Output of a DFT surrogate for real and hypothetical materials (not calculations).

We ran ML-r2SCAN+rVV10 on Cu2InSiS4 in I-42m and found that its R(633 nm) is 19.1 %.

When Ca3Zn3Zr8 in Immm is calculated with ML-r2SCAN, the interband part of Im ε(ω) at a photon energy of 1 eV is 37.9.